Machine-learning estimates, not calculations

ML-estimated r2SCAN+rVV10 gives a film of Ru (0001) (P63/mmc) on ZrW2 (100) (Fd-3m) a W_sep of 5.1 J m⁻². ML-estimated r2SCAN+rVV10 predicts that P4/mmm TaRu(101) on C2/c GdNbO4(22-1) (remark: this method failed a lab check: work of separation) has a W_sep of 2.2 J m⁻². ML-estimated r2SCAN+rVV10 predicts that a film of SrSn (010) (Cmcm) on CaPtF6 (11-20) (R-3) (remark: this method failed a lab check: work of separation) has a W_sep of 3.1 J m⁻². ML-estimated r2SCAN+rVV10 predicts that a film of Pb (100) (Fm-3m) on CaAgAs (10-10) (P-62m) (remark: this method failed a lab check: work of separation) has a W_sep of 1.2 J m⁻².